Machine-learning estimates, not calculations

formula, functional, W_sep [J/m²]
NdGa₂ (0001) on a Pd₄Se (001) substrate, estimated r²SCAN+rVV10, 3.85
TiN (100) on a MgPd (110) substrate, estimated r²SCAN+rVV10, 1.73